Rough figures, taken from calculations and perturbed at random

## polar orthorhombic HfO2, F_O-N_O pair
approximate HSE06 results
remark: F_O–N_O(+5) may not be converged
transition level above valence band (+5/+4): 1.33 eV

## zinc-blende GaAs, Ga_As-Mg_Ga pair
approximate HSE06 results
binding energy (positive if they attract) (Ga_As(+1) + Mg_Ga(-1) → Ga_As–Mg_Ga(0)): 0.65 eV